Hf$_{3}$Sn$_{2}$ (space group P4/mbm)
functional: ML-r²SCAN
Fermi-surface rms average of v$_{F}$: 3.69 ×10⁵ m/s

AgBe2AlS4 (space group I-42m)
functional: ML-r²SCAN
polaron binding energy for holes: 63 meV